Machine-learning estimates, not calculations

{"compound": "tetragonal Nb5Te4(100) deposited on cubic CdSe(110)", "method": "ML-predicted r²SCAN+rVV10", "remark": "this method failed a lab check: work of separation", "work of separation [J m⁻²]": 0.23}
{"compound": "ReB2(11−20)–Pb(001) interface", "method": "ML-predicted r²SCAN+rVV10", "remark": "this method has passed no lab check, and failed one on pairs that react", "work of separation [J m⁻²]": 1.98}
{"compound": "tetragonal Nb4N5(001) deposited on cubic TaN(100)", "method": "ML-predicted r²SCAN+rVV10", "work of separation [J m⁻²]": 2.6}
{"compound": "tetragonal NbAs(001) deposited on rhombohedral IrF3(10-11)", "method": "ML-predicted r²SCAN+rVV10", "remark": "this method failed a lab check: work of separation", "work of separation [J m⁻²]": 3.96}